Source of all values: a machine-learned model estimating the named method's output, not calculations or measurements. Some random noise has been added.

If ML-r2SCAN is used for a single H interstitial located at the Si(110)/CaGe boundary (remark: an idealized interface), the resulting interfacial segregation energy is -1.7 eV.
The ML-r2SCAN number for the interface segregation energy (referenced to the dopant inside the semiconductor, negative if the best interface site attracts it) of a single In atom replacing Si where Pt2Ga3 meets Si(111) (remark: an idealized interface) is -2.1 eV.
Density functional theory with ML-r2SCAN puts the dopant segregation energy (best interface site relative to the semiconductor interior, negative if the interface is preferred) for Ga substituting for Si at the interface between IrSn and Si(001) (remark: an idealized interface) at about -0.6 eV.
The ML-r2SCAN functional places the interface segregation energy (lowest-energy interface site minus semiconductor bulk site) for the Er3Si5 (AlB2 type with ordered vacancies)/Si(110) interface with S at an interstitial site (remark: an idealized interface) at -6.2 eV.
The predicted interface segregation energy (lowest-energy interface site minus semiconductor bulk site) for the C_i defect at the Ca5Si3 (relaxed from COD 1525743)/Ge(111) interface (remark: an idealized interface), using ML-r2SCAN, is about -1.39 eV.
Checked the ML-r2SCAN segregation energy (negative when the best interface site is more stable than a site inside the semiconductor) for one Mg atom in place of a host Si atom at the plane of contact between EuSi2 and Si(110) (remark: an idealized interface) and got -3.3 eV.
Based on ML-r2SCAN, the segregation energy (energy change on moving the dopant from inside the semiconductor to its most stable interface site) for a substitutional Al atom located at the Si(001)/amorphous Zr0.9Al0.1O1.95 boundary (remark: an idealized interface; a learned potential made the glass) is estimated at -0.3 eV.
The ML-r2SCAN functional places the segregation energy (best interface site versus semiconductor bulk, negative values favour pile-up) for the Ti3Ga/Si(111) interface with one Bi atom in place of a host Si atom (remark: an idealized interface) at -1.6 eV.
With the ML-r2SCAN functional, the interfacial segregation energy for the Ta_i defect at the interface between Ni2Ge and Si(110) (remark: an idealized interface) works out to about -2.5 eV.
As for the Mo interstitial at the interface that Si(110) forms with Er (remark: an idealized interface), the dopant segregation energy with ML-r2SCAN comes out at -2.4 eV.
The ML-r2SCAN number for the interface segregation energy (referenced to the dopant inside the semiconductor, negative if the best interface site attracts it) of the N interstitial located at the Ge(001)/Mo3Ge boundary (remark: an idealized interface) is -2.4 eV.
